Estimated by a model fitted to DFT

surrogate r2SCAN+rVV10 predicts that Pm-3m MgAu(110) on F-43m GaP(110) (remark: this method failed a lab check: work of separation) has a work of separation W_sep of 1.18 J/m². surrogate r2SCAN+rVV10 predicts that Pmc21 AlInN2(100) [wurtzite (11-20)] on Fdd2 Au2O3(010) has a work of separation W_sep of 2.94 J/m². surrogate r2SCAN+rVV10 gives P21/m MoTe2(001) on P63/mmc TaS2(0001) a work of separation W_sep of 0.35 J/m². surrogate r2SCAN+rVV10 gives Pnnm Pd2B(110) on Fm-3m ThO2(110) (remark: this method failed a lab check: work of separation) a work of separation W_sep of 1.1 J/m². surrogate r2SCAN+rVV10 predicts that an Y(0001) coating on berlinite-structured GaPO₄(011̄2) (remark: this method failed a lab check: a work of adhesion's change between two substrates) has a work of separation W_sep of 2.79 J/m². surrogate r2SCAN+rVV10 predicts that the Mo₂N(001)/PtS(001) interface (remark: this method failed a lab check: work of separation) has a work of separation W_sep of 2.09 J/m². surrogate r2SCAN+rVV10 predicts that the TiSi₂(001) [Cmcm]/BAsO₄(100) interface (remark: this method failed a lab check: work of separation) has a work of separation W_sep of 1.56 J/m². surrogate r2SCAN+rVV10 gives P63/mmc PdTe(10-10) on Pm-3m MgAg(111) a work of separation W_sep of 1.7 J/m².